Estimated by a model fitted to DFT

{"formula": "θ-aluminium oxide", "sg": "C2/m", "case": "migration of the tantalum interstitial, q=+1", "xc": "ML-estimated hybrid DFT (HSE06)", "migration barrier [eV]": 0.93}
{"formula": "2H-tungsten(IV) selenide", "case": "iron–tantalum defect pair (Fe_{W}–Ta_{W})", "xc": "ML-predicted hybrid DFT (HSE06)", "remark": "shallow levels aren't counted", "(-1/0) thermodynamic transition level above the valence band edge [eV]": 0.17}
{"formula": "tetragonal rutile stannic oxide", "case": "scandium–silicon defect pair (Sc_{Sn}–Si_{Sn})", "xc": "ML-hybrid DFT (HSE06)", "pairing energy for (Sc_{Sn}-Si_{Sn})⁰ from Sc_{Sn}⁰ + Si_{Sn}⁰ (positive means attraction) [eV]": 0.65}
{"formula": "B4 zinc(II) oxide", "case": "gallium–silicon defect pair (Ga_{Zn}–Si_{O})", "xc": "ML-estimated hybrid DFT (HSE06)", "pairing energy for (Ga_{Zn}-Si_{O})⁺¹ from Ga_{Zn}⁺¹ + Si_{O}⁰ (positive means attraction) [eV]": 0.24}
{"formula": "ordered Hf₀.₅Zr₀.₅O₂", "sg": "Pc", "case": "lutetium–silicon defect pair (Lu_{Zr}–Si_{Hf}), ordered arrangement of the alloy atoms", "xc": "estimated hybrid DFT (HSE06)", "remark": "shallow levels aren't counted", "(0/+1) thermodynamic transition level above the valence band edge [eV]": 0.7}
{"formula": "α-quartz SiO2", "sg": "P3221", "case": "Sn on Si's site next to Zn on Si's site", "xc": "ML-hybrid DFT (HSE06)", "remark": "shallow levels aren't counted", "(0/+1) thermodynamic transition level above the valence band edge [eV]": 0.34}
{"formula": "β-trisilicon tetranitride", "case": "sulfur–zirconium defect pair (S_{N}–Zr_{Si})", "xc": "estimated hybrid DFT (HSE06)", "pairing energy for neutral defects (positive means attraction) [eV]": 1.4}
{"formula": "bixbyite indium sesquioxide", "sg": "Ia3̄", "case": "vacancy-mediated strontium diffusion on the indium sublattice, q=-4", "xc": "estimated DFT (r2SCAN)", "migration barrier [eV]": 2.28}
{"formula": "tetragonal strontium titanium oxide", "sg": "I4/mcm", "case": "migration of the iodine interstitial, q=+3", "xc": "estimated hybrid DFT (HSE06)", "migration barrier [eV]": 1.63}
{"formula": "beta-Ga2O3", "sg": "C2/m", "case": "Ca on Ga's site next to a vacancy of O", "xc": "ML-predicted hybrid DFT (HSE06)", "pairing energy for neutral defects (positive means attraction) [eV]": 2.38}
{"formula": "Ru", "sg": "P63/mmc", "case": "N migration by the vacancy mechanism, hcp, on Ru's site, paired with a vacancy of Ru", "xc": "surrogate DFT (r2SCAN)", "migration barrier [eV]": 1.67}
{"formula": "hexagonal gallium(III) nitride", "case": "iodine–chromium defect pair (I_{N}–Crᵢ)", "xc": "estimated hybrid DFT (HSE06)", "pairing energy for (I_{N}-Crᵢ)⁺⁵ from I_{N}⁺² + Crᵢ⁺³ (positive means attraction) [eV]": -2.16}
{"formula": "zinc-blende Si₀.₅Ge₀.₅", "case": "tin–vacancy defect pair (Sn_{Si}–V_{Ge}), ordered arrangement of the alloy atoms", "xc": "ML-estimated hybrid DFT (HSE06)", "pairing energy for p-type limit, E_F = E_v (positive means attraction) [eV]": 1.17}
{"formula": "m-hafnium dioxide", "case": "tantalum–copper defect pair (Ta_{Hf}–Cuᵢ)", "xc": "surrogate hybrid DFT (HSE06)", "remark": "shallow levels aren't counted", "(-1/0) thermodynamic transition level above the valence band edge [eV]": 4.84}
{"formula": "α-stannous oxide", "case": "carbon–yttrium defect pair (C_{O}–Y_{Sn})", "xc": "ML-hybrid DFT (HSE06)", "remark": "shallow levels aren't counted", "(+1/+2) thermodynamic transition level above the valence band edge [eV]": 0.06}
{"formula": "hexagonal lanthanum(III) oxide", "case": "yttrium–carbon defect pair (Y_{La}–Cᵢ)", "xc": "ML-predicted hybrid DFT (HSE06)", "remark": "shallow levels aren't counted", "(-2/0) thermodynamic transition level above the valence band edge [eV]": 3.64}
{"formula": "2H-MoS2", "sg": "P63/mmc", "case": "P on S's site next to interstitial F", "xc": "surrogate hybrid DFT (HSE06)", "pairing energy for neutral defects (positive means attraction) [eV]": 0.16}
{"formula": "diamond cubic elemental silicon", "case": "sulfur–iron defect pair (S_{Si}–Feᵢ)", "xc": "surrogate hybrid DFT (HSE06)", "remark": "shallow levels aren't counted", "(0/+1) thermodynamic transition level above the valence band edge [eV]": 0.68}
{"formula": "BN", "sg": "F-43m", "case": "Si on B's site next to interstitial K", "xc": "estimated hybrid DFT (HSE06)", "pairing energy for (Si_{B}-Kᵢ)⁰ from Si_{B}⁻¹ + Kᵢ⁺¹ (positive means attraction) [eV]": 1.78}
{"formula": "BeO", "sg": "P63mc", "case": "Mo migration by the interstitial mechanism, wurtzite, charge +2", "xc": "ML-estimated hybrid DFT (HSE06)", "migration barrier [eV]": 2.03}
{"formula": "4H-carborundum", "sg": "P6₃mc", "case": "defect pair of a vanadium dopant on a carbon site and a carbon monovacancy", "xc": "ML-estimated hybrid DFT (HSE06)", "pairing energy for (vanadium_{C}-V_{C})⁻¹ from vanadium_{C}⁻¹ + V_{C}⁰ (positive means attraction) [eV]": 2.59}
{"formula": "C", "sg": "Fd-3m", "case": "N on C's site next to interstitial Ni", "xc": "ML-hybrid DFT (HSE06)", "pairing energy for p-type limit, E_F = E_v (positive means attraction) [eV]": -1.05}
{"formula": "rutile germanium oxide", "sg": "P4₂/mnm", "case": "vacancy–lithium defect pair (V_{O}–Liᵢ)", "xc": "ML-hybrid DFT (HSE06)", "pairing energy for p-type limit, E_F = E_v (positive means attraction) [eV]": -0.53}
{"formula": "magnesia", "sg": "Fm3̄m", "case": "lutetium–carbon defect pair (Lu_{Mg}–Cᵢ)", "xc": "ML-predicted hybrid DFT (HSE06)", "pairing energy for (Lu_{Mg}-Cᵢ)⁺¹ from Lu_{Mg}⁺¹ + Cᵢ⁰ (positive means attraction) [eV]": 0.35}
{"formula": "cuprite dicopper oxide", "sg": "Pn3̄m", "case": "migration of the niobium interstitial, q=0", "xc": "estimated DFT (r2SCAN)", "migration barrier [eV]": 0.55}
{"formula": "hafnon (hafnium orthosilicate)", "case": "gallium–nitrogen defect pair (Ga_{Si}–Nᵢ)", "xc": "ML-predicted hybrid DFT (HSE06)", "pairing energy for (Ga_{Si}-Nᵢ)⁻¹ from Ga_{Si}⁻¹ + Nᵢ⁰ (positive means attraction) [eV]": 0.2}
{"formula": "Sc2O3", "sg": "Ia-3", "case": "Hf migration by the vacancy mechanism, bixbyite, on Sc's site, paired with a vacancy of Sc, charge -2", "xc": "ML-predicted DFT (r2SCAN)", "migration barrier [eV]": 3.14}
{"formula": "CuAu-I ordered In₀.₅Ga₀.₅As", "case": "tantalum–oxygen defect pair (Ta_{In}–Oᵢ), ordered arrangement of the alloy atoms", "xc": "surrogate hybrid DFT (HSE06)", "pairing energy for (Ta_{In}-Oᵢ)⁰ from Ta_{In}⁰ + Oᵢ⁰ (positive means attraction) [eV]": 0.38}
{"formula": "diamond-cubic germanium", "sg": "Fd3̄m", "case": "aluminum–zinc defect pair (Al_{Ge}–Zn_{Ge})", "xc": "ML-predicted hybrid DFT (HSE06)", "pairing energy for (Al_{Ge}-Zn_{Ge})⁻¹ from Al_{Ge}⁻¹ + Zn_{Ge}⁻² + 2 h⁺ (positive means attraction) [eV]": -0.13}
{"formula": "monoclinic zirconium oxide", "sg": "P2₁/c", "case": "lithium–strontium defect pair (Li_{Zr}–Sr_{Zr})", "xc": "surrogate hybrid DFT (HSE06)", "pairing energy for (Li_{Zr}-Sr_{Zr})⁻¹ from Li_{Zr}⁻¹ + Sr_{Zr}⁰ (positive means attraction) [eV]": 1.68}
{"formula": "sinoite (disilicon dinitride oxide)", "case": "vacancy–hydrogen defect pair (V_{Si}–Hᵢ)", "xc": "ML-estimated hybrid DFT (HSE06)", "pairing energy for (V_{Si}-Hᵢ)⁰ from V_{Si}⁻¹ + Hᵢ⁺¹ (positive means attraction) [eV]": 3.42}
{"formula": "2H-tungsten disulphide", "sg": "P6₃/mmc", "case": "germanium–selenium defect pair (Ge_{W}–Se_{S})", "xc": "estimated hybrid DFT (HSE06)", "remark": "shallow levels aren't counted", "(-1/0) thermodynamic transition level above the valence band edge [eV]": 0.24}